Calculated results with some random noise added

| crystal | symmetry | case | theory | remark | result |
|---|---|---|---|---|---|
| zinc oxide (ZnO) | - | (Sn_Zn–Ga_Zn) defect complex | approximate HSE06 | - | Ec − ε(+1/+3) 0.67 eV |
| molybdenite (molybdenum disulfide) | P63/mmc, hexagonal | (V_Mo–N_S) defect complex | approximate HSE06 | N_S–v_Mo(-1) can rearrange into a lower defect; the host may rearrange around N_S–v_Mo(-2); N_S–v_Mo can rearrange into a lower defect | ε(-2/-1) − Ev 0.47 eV |
| 4H-silicon carbide | P63mc, hexagonal | (Si_C–C_Si) defect complex | approximate HSE06 | - | binding energy (neutral pair from neutral constituents, energy cost of separating the pair) 2.04 eV |
| cubic yttrium oxide | - | (Si_Y–Al_Y) defect complex | approximate HSE06 | - | binding energy (Al_Y^{•} + Si_Y^{•} → (Al_Y–Si_Y)^{••}, energy cost of separating the pair) 0.78 eV |